Estimates from a network trained on simulations

[ML-r2SCAN+rVV10 shifted to the HSE06 gap] SrTeSe3 (Pnma): photon energy at which the direct absorption coefficient reaches 1 μm⁻¹ = 1.7 eV
[ML-r2SCAN shifted to the HSE06 gap] CaSiF6 (R-3): ideal PCE at 0.5 μm absorber thickness (direct transitions only) = 0 %
[ML-r2SCAN+rVV10 shifted to the HSE06 gap] Si28H24CoN4O10 (P-1): optical constant n at 589 nm = 2.0
[ML-r2SCAN shifted to the HSE06 gap] RbNpN2 (C2/m): optical constant n at 589 nm = 2.6
[ML-r2SCAN+rVV10] La4Pu2Sn3Te10S5 (C2/c): spacing between the uppermost valence band and the next one of like spin = 0.01 eV
[ML-DFT-r2SCAN] MgHf3P4 (Pm-3m): F_vib(100 K) = 37 meV/atom
[ML-r2SCAN+rVV10 with HSE06 band edges] orthorhombic Nb5B6(010) on top of ferroelectric orthorhombic HfO2(100), coincidence cell 4 (remark: this method failed a lab check): hole Schottky barrier = 4.4 eV
[ML-r2SCAN+rVV10] Sr6As2NS (P2_1/c): elastic anisotropy (universal index) = 0.3
[ML-r2SCAN+rVV10] Pnma CaZrO3(010) on Pmc21 ScAlN2(010) [wurtzite (10-10)]: interface dipole potential step ΔV = 0.6 eV
[ML-DFT-r2SCAN] YSc2Cu (Immm): ε_2^inter(1.5 eV) = 17
[ML-DFT-r2SCAN] YIn(BO3)2 (P-1): total IR intensity = 8964 km/mol
[ML-DFT-r2SCAN] Zr2RhPt (Pmc2_1): minimum unscreened ħω_p over polarizations = 2.9 eV